LaPd3Ga4 (P4/mmm) by ML-r2SCAN => reflectivity at 550 nm 63 %